AlS7VY3 [P63] | ML-r2SCAN and HSE06 | refractive index n: 2.49